Estimates for ideal, clean interfaces

NbIr3(111)/Mg(10-10) stack
functional: surrogate r2SCAN+rVV10
separation work: 3.09 J/m2

Pm-3m TbZn(110) on R-3m Sr3V2O8(0001)
functional: surrogate r2SCAN+rVV10
remark: this method failed a lab check: work of separation
separation work: 1.17 J/m2